Estimated by a model fitted to DFT

| compound | space group | system | method | result |
|---|---|---|---|---|
| alpha-Al2O3 | R-3c | Nb on Al's site next to a vacancy of O | ML-estimated DFT-HSE06 | binding energy (positive if they attract) (between neutral defects) 1.34 eV |
| zinc-blende CdTe | F-43m | As on Te's site next to F on Te's site | surrogate DFT-HSE06 | binding energy (positive if they attract) (As_Te(-1) + F_Te(+1) → As_Te–F_Te(0)) 0.45 eV |
| GaSb (gallium antimonide) | - | Mo–Te complex (MoGa–TeSb) | surrogate DFT-HSE06 | binding energy (positive if they attract) (Mo_Ga(0) + Te_Sb(+1) → Mo_Ga–Te_Sb(+1)) 0.23 eV |
| 4H-SiC | P63mc | Al on Si's site next to Re on Si's site | surrogate DFT-HSE06 | binding energy (positive if they attract) (between neutral defects) 2.22 eV |
| CuAu-type InGaAs2 | - | Ag–B complex (AgIn–BIn), ordered alloy phase | surrogate DFT-HSE06 | binding energy (positive if they attract) (Ag_In(-1) + B_In(0) → Ag_In–B_In(-1)) 0.09 eV |
| monoclinic hafnia | - | W–Hf complex (W(Hf)–Hf(i)) | ML-DFT-HSE06 | binding energy (positive if they attract) (W_Hf(+1) + Hf_i(+3) → W_Hf–Hf_i(+4)) 0.55 eV |
| GaAs (gallium(III) arsenide) | - | Fe–Fe complex (Fe(Ga)–Fe(i)) | ML-DFT-HSE06 | binding energy (positive if they attract) (Fermi level at the valence band's top) 0.46 eV |
| AlN (aluminum nitride) | - | Fe–Zr complex (FeAl–ZrAl) | estimated DFT-HSE06 | binding energy (positive if they attract) (Fe_Al(0) + Zr_Al(+1) → Fe_Al–Zr_Al(+1)) 0.09 eV |
| m-zirconium dioxide | - | La–Se complex (LaZr–SeO) | ML-estimated DFT-HSE06 | binding energy (positive if they attract) (La_Zr(+1) + Se_O(+4) → La_Zr–Se_O(+5)) 1.3 eV |
| cubic Y2O3 | Ia-3 | N on O's site next to Ti on Y's site | ML-predicted DFT-HSE06 | binding energy (positive if they attract) (N_O(0) + Ti_Y(+1) → N_O–Ti_Y(+1)) 0.56 eV |
| tetragonal STO | #140 | F–Sb complex (FO–SbSr) | estimated DFT-HSE06 | binding energy (positive if they attract) (F_O(+1) + Sb_Sr(-1) → F_O–Sb_Sr(0)) 0.11 eV |
| bixbyite indium(III) oxide | - | Be–Cr complex (Be(In)–Cr(i)) | ML-predicted DFT-HSE06 | binding energy (positive if they attract) (Fermi level at the host's own trapped hole's level) 0.98 eV |